These calculated values have been blurred a little, so none is exact

## wurtzite AlN (P63mc), C on N's site next to Ti on Al's site
approximate hybrid DFT (HSE06) results
binding energy (C_{N}[0] + Ti_{Al}[+1] → (C_{N}-Ti_{Al})[+1], positive = bound): 0.46 eV

## diamond (C), defect pair of a substitutional As dopant and a substitutional S dopant
approximate hybrid DFT (HSE06) results
remark: As_C–S_C(+1) has rearranged away from the named sites; the host may rearrange around As_C–S_C(+1)
binding energy (As_{C}[+1] + S_{C}[0] → (As_{C}-S_{C})[+1], positive = bound): 0.41 eV